# ML estimates for possibly hypothetical materials (not simulated directly)

Calculations on SiGe (100) covered by VH2 with ML-r²SCAN yield an interface energy of 1.22 J/m². Calculations on α-Ga2O3 (11-20) covered by ScNiSi with ML-r²SCAN yield an interface energy of -3.21 J/m². Calculations on Mo3Si on F-terminated diamond(110) with ML-r²SCAN yield an interface energy of -2.33 J/m². Calculations on InAlAs2 (001) covered by MoN with ML-r²SCAN yield an interface energy of -2.62 J/m². With ML-r²SCAN, we obtain for Cr on Si(110), with segregated Ba an interface energy of 1.06 J/m². Calculations on 3C-SiC (110) covered by GdB6 with ML-r²SCAN yield an interface energy of 2.48 J/m². With ML-r²SCAN, we obtain for c-BN (001) covered by VNi3 an interface energy of 3.70 J/m². Calculations on ZrIr3 on F-terminated diamond(001) with ML-r²SCAN yield an interface energy of -1.65 J/m². Calculations on Si (100) covered by ScB12 with ML-r²SCAN yield an interface energy of 1.49 J/m². Calculations on β-Ga2O3 (100) covered by LaGe with ML-r²SCAN yield an interface energy of -3.47 J/m². Calculations on GaAs (100) covered by MgPd with ML-r²SCAN yield an interface energy of 0.73 J/m². With ML-r²SCAN, we obtain for InGaAs2 (110) covered by PdBi2 an interface energy of 0.61 J/m². Calculations on ZnTe (001) covered by NbCr2 with ML-r²SCAN yield an interface energy of 1.04 J/m². Calculations on C49-TiSi2 on SiGe(001) with ML-r²SCAN yield an interface energy of 1.45 J/m². Calculations on H-terminated diamond (110) covered by NbO with ML-r²SCAN yield an interface energy of -0.75 J/m². Calculations on CdS (0001) covered by HfN with ML-r²SCAN yield an interface energy of 0.13 J/m². With ML-r²SCAN, we obtain for BP (110) covered by Mo an interface energy of 1.73 J/m². Calculations on Ga2AsSb (001) covered by TiCu with ML-r²SCAN yield an interface energy of -0.11 J/m². With ML-r²SCAN, we obtain for CdSe (0001) covered by RhSn2 an interface energy of 0.67 J/m². Calculations on ZnSe (001) covered by Zr2Pd with ML-r²SCAN yield an interface energy of -0.24 J/m². Calculations on GaSb (100) covered by Mo3Si with ML-r²SCAN yield an interface energy of 1.53 J/m². Calculations on ZnS (110) covered by NbB2 with ML-r²SCAN yield an interface energy of 0.99 J/m². With ML-r²SCAN, we obtain for ZnO (10-10) covered by Au2Ga an interface energy of 0.42 J/m². With ML-r²SCAN, we obtain for GaAs (110) covered by HfRh3 an interface energy of 0.37 J/m². With ML-r²SCAN, we obtain for Si (100) covered by HfC, with segregated Mg an interface energy of 1.32 J/m². With ML-r²SCAN, we obtain for c-BN (110) covered by Hf an interface energy of 1.33 J/m². Calculations on ZnO (10-10) covered by YSb with ML-r²SCAN yield an interface energy of -1.89 J/m². With ML-r²SCAN, we obtain for 4H-SiC (000-1) covered by Nb5Si3 an interface energy of 2.45 J/m². Calculations on Ge (111) covered by YGa2 with ML-r²SCAN yield an interface energy of 0.27 J/m². With ML-r²SCAN, we obtain for Si (100) covered by Ti5Ge3, with segregated P an interface energy of 0.51 J/m². Calculations on β-Ga2O3 (-201) covered by ScNi5 with ML-r²SCAN yield an interface energy of -1.15 J/m². Calculations on ZnSe (110) covered by Sc3Si5 with ML-r²SCAN yield an interface energy of -0.22 J/m².